Machine-learning estimates, not calculations

α-quartz SiO2, As on Si's site next to interstitial Na by surrogate HSE06 -> binding energy for E_F pinned at the valence band's top -1.27 eV
4H-SiC, N_Si-Cr_i pair by ML-estimated HSE06 -> binding energy (positive if they attract) (N_Si(-1) + Cr_i(0) → N_Si–Cr_i(-1)) 2.43 eV